| compound | functional | remark | mass density ρm [g/cm^3] |
|---|---|---|---|
| non-crystalline Hf-Al-O-N (cation ratio Hf:Al = 94:6, N/(N+O) = 0.5) | ML-r²SCAN+rVV10 | a learned potential made the glass | 9.84 |
| amorphous Zr41Sn31In28 oxide | ML-r²SCAN+rVV10 | a learned potential made the glass | 6.15 |
| amorphous Zr34Al28Hf25Ti13 oxide | ML-r²SCAN+rVV10 | a learned potential made the glass | 5.87 |
| a-W–Ti (73 at.% W and 27 at.% Ti) | ML-r2SCAN | a learned potential made the glass | 14.96 |
| non-crystalline Si-B-O-N (cation ratio Si:B = 55:45, N/(N+O) = 0.5) | ML-r²SCAN+rVV10 | a learned potential made the glass | 2.35 |
| non-crystalline Ge–Te–Se (4 at.% Ge, 29 at.% Te and 67 at.% Se) | ML-r²SCAN+rVV10 | a learned potential made the glass | 4.76 |
| non-crystalline Si–S (12 at.% Si and 88 at.% S) | ML-r²SCAN+rVV10 | a learned potential made the glass | 2.05 |
| non-crystalline Sn–Ge–Se (23 at.% Sn, 56 at.% Ge and 21 at.% Se) | ML-r²SCAN+rVV10 | a learned potential made the glass | 5.45 |
| a-Co–Nb (91 at.% Co and 9 at.% Nb) | ML-r2SCAN | a learned potential made the glass | 8.92 |
| non-crystalline TiLaGeOx (Ti:La:Ge = 61:30:9) | ML-r²SCAN+rVV10 | a learned potential made the glass | 4.83 |
| non-crystalline Hf-Ge-O-N (cation ratio Hf:Ge = 71:29, N/(N+O) = 0.23) | ML-r²SCAN+rVV10 | a learned potential made the glass | 8.29 |
| non-crystalline Ga–Ge–Te–S (5 at.% Ga, 32 at.% Ge, 24 at.% Te and 39 at.% S) | ML-r²SCAN+rVV10 | a learned potential made the glass | 4.07 |
| a-Ga–Ni–Co (53 at.% Ga, 43 at.% Ni and 4 at.% Co) | ML-r2SCAN | a learned potential made the glass | 8.01 |
| non-crystalline Si-Hf-Sr-O-N (cation ratio Si:Hf:Sr = 47:44:9, N/(N+O) = 0.18) | ML-r²SCAN+rVV10 | a learned potential made the glass | 5.78 |
| non-crystalline Ga–Ge–Si–Te (4 at.% Ga, 16 at.% Ge, 32 at.% Si and 48 at.% Te) | ML-r²SCAN+rVV10 | a learned potential made the glass | 4.55 |
| non-crystalline ZrNbOx (Zr:Nb = 63:37) | ML-r²SCAN+rVV10 | a learned potential made the glass | 5.18 |